Approximate values from a learned model for materials that may not exist:

Formula & Symmetry & Case & Functional & Remark & Result \\
\hline
Fm-3m K2Te(111) on P-31m CaSb2O6(11-20) & - & - & ML-r²SCAN+rVV10 & this method failed a lab check & work of separation 0.7 J/m² \\
tetragonal Hf$_{3}$Co$_{2}$Ru & P4/mmm & - & ML-r2SCAN & - & shear modulus of elasticity 91 GPa \\
interface of In$_{0.5}$Ga$_{0.5}$As with Zn$_{0.6875}$Cd$_{0.3125}$S (substrate: InP(001)) & - & - & ML-HSE06 + spin-orbit coupling & this method failed a lab check & barrier height for holes going from In$_{0.5}$Ga$_{0.5}$As to Zn$_{0.6875}$Cd$_{0.3125}$S 1.1 eV \\
trigonal InSnSe$_{3}$ & P$\bar{3}$1m & vacancy-mediated selenium self-diffusion, ion charge: -2, path: the easiest & ML-HSE06 on a learned potential's paths & - & migration barrier 1.2 eV \\